Surrogate-model predictions

crystal	symmetry	system	method	remark	result
zinc-blende InP	F-43m	Re substituting for In in the first coordination shell of substitutional Ge on the In site	ML-HSE06	shallow levels aren't counted	distance of the +2/+1 level below the conduction band 0.58 eV
zinc-blende SiGe	-	Bi_Ge-S_Ge complex, an ordered alloy	estimated HSE06	shallow levels aren't counted	charge transition level (+1/0) below the conduction band minimum 0.1 eV
crystalline InGaZnO4, with Ga and Zn ordered in rows	-	complex of W substituting for In and Ge substituting for Zn at nearest-neighbour separation	estimated HSE06	shallow levels aren't counted	transition level below conduction band (+3/+2) 0.07 eV
beta-Ga2O3	C2/m	complex of carbon replacing a gallium atom and sulfur replacing an oxygen atom	ML-predicted HSE06	shallow levels aren't counted	+5/+3 thermodynamic level below the CBM 3.04 eV
rutile SnO2	-	complex of a single Hf atom replacing Sn and Na on the Sn sublattice at nearest-neighbour separation	ML-predicted HSE06	shallow levels aren't counted	-1/-2 level below the conduction band minimum 1.47 eV
c-In2O3	-	N on O's site next to Ti on In's site	ML-predicted HSE06	shallow levels aren't counted	ε(+2/0) measured down from the conduction band edge 1.08 eV
monoclinic HfO2	-	complex of tellurium on the oxygen site and a V_O vacancy	ML-predicted HSE06	shallow levels aren't counted	+8/+6 transition level relative to the CBM (downward) 5.24 eV
silicon	-	Pd_Si substitution beside substitutional carbon on the silicon sublattice	ML-estimated HSE06	shallow levels aren't counted	E_C − ε(0/-1) 0.19 eV
wurtzite GaN	-	Cu_i-F_i complex	ML-estimated HSE06	shallow levels aren't counted	CBM-referenced depth of ε(+2/+1) 3.09 eV
α-quartz SiO2	-	single Cr interstitial next to the V_Si defect	ML-predicted HSE06	shallow levels aren't counted	transition level below conduction band (-2/-3) 0.61 eV
cubic Sc2O3	Ia-3	nearest-neighbor pair of Ti replacing a Sc atom and Li on the Sc site	ML-HSE06	shallow levels aren't counted	-2/-3 thermodynamic level below the CBM 0.22 eV
zinc-blende ZnS	-	Be on Zn's site next to interstitial Cl	surrogate HSE06	shallow levels aren't counted	transition level below conduction band (+1/0) 2.23 eV